Estimates from a network trained on simulations for real and hypothetical materials.

At the ML-r2SCAN level, crystalline Ir3Zr on amorphous Al2O3 with 2 O/nm² between them (remark: a learned potential made the glass; this method failed a lab check) shows an effective workfunction Φ_eff of 4.70 eV.
According to ML-r2SCAN, a crystalline MoYC2/a-ZrO2 stack, with 4.5 O/nm² at the interface (remark: a learned potential made the glass; this method failed a lab check) has an effective workfunction Φ_eff of 3.62 eV.
At the ML-r2SCAN level, AlNb on amorphous HfO2 with 4.5 O/nm² between them (remark: a learned potential made the glass; this method failed a lab check) shows an effective workfunction Φ_eff of 3.83 eV.
At the ML-r2SCAN level, a Co3Mo/a-Al2O3 stack (remark: a learned potential made the glass; this method failed a lab check) shows an effective workfunction Φ_eff of 4.33 eV.
According to ML-r2SCAN, a crystalline MoN/a-HfSiO4 stack (remark: a learned potential made the glass; this method failed a lab check) has an effective workfunction Φ_eff of 4.38 eV.
At the ML-r2SCAN level, a largely disordered Ti3Sc/a-HfO2 stack, with 2 O/nm² at the interface (remark: a learned potential made the glass; this method failed a lab check) shows an effective workfunction Φ_eff of 3.49 eV.
At the ML-r2SCAN level, a crystalline Nb3Ta/a-HfO2 stack, with 7 O/nm² at the interface (remark: a learned potential made the glass; this method failed a lab check) shows an effective workfunction Φ_eff of 4.02 eV.
At the ML-r2SCAN level, a Sr3Ca/a-ZrO2 stack (remark: a learned potential made the glass; this method failed a lab check) shows an effective workfunction Φ_eff of 3.52 eV.
According to ML-r2SCAN, a crystalline PtTa/a-SiO2 stack (remark: a learned potential made the glass; this method failed a lab check) has an effective workfunction Φ_eff of 4.45 eV.
At the ML-r2SCAN level, W3Os on amorphous HfO2 (remark: a learned potential made the glass; this method failed a lab check) shows an effective workfunction Φ_eff of 3.97 eV.
At the ML-r2SCAN level, a crystalline W3AlN4/a-HfO2 stack, with 4.5 O/nm² at the interface (remark: a learned potential made the glass; this method failed a lab check) shows an effective workfunction Φ_eff of 4.45 eV.
According to ML-r2SCAN, a Ti3V/a-HfO2 stack (remark: a learned potential made the glass; this method failed a lab check) has an effective workfunction Φ_eff of 3.60 eV.
At the ML-r2SCAN level, a Mo3Pt/a-SiO2 stack (remark: a learned potential made the glass; this method failed a lab check) shows an effective workfunction Φ_eff of 4.27 eV.
At the ML-r2SCAN level, crystalline Mo3AlN4 on amorphous HfO2 (remark: a learned potential made the glass; this method failed a lab check) shows an effective workfunction Φ_eff of 3.79 eV.
At the ML-r2SCAN level, a PbCd/a-HfO2 stack (remark: a learned potential made the glass; this method failed a lab check) shows an effective workfunction Φ_eff of 3.95 eV.
According to ML-r2SCAN, a crystalline FeN/a-ZrO2 stack, with 7 O/nm² at the interface (remark: a learned potential made the glass; this method failed a lab check) has an effective workfunction Φ_eff of 5.09 eV.